Estimates, from a fitted model

# ML-estimated highest Γ-point phonon frequency [THz]; ML-estimated formation enthalpy [eV/atom]; ML-estimated melting point [kelvins]
Nd0.16Y1.84MnNiO6Pb0.1 | 19.7, -2.8, 1900
ZnGa | 6.04, -0.06, 420
MnBrO3 | 24.8, -1.1, 710
Pb0.88Sn0.12Se | 1.53, -0.49, 1300
CsCPO (space group I4/mcm) | 58.5, -0.9, 710
Zr0.9Rh0.1O2 | 23.3, -3.5, 2300
Al3InGa4P8 | 13.4, -0.57, 1600
F3.8Cl0.2Ti | 23.3, -3.4, 570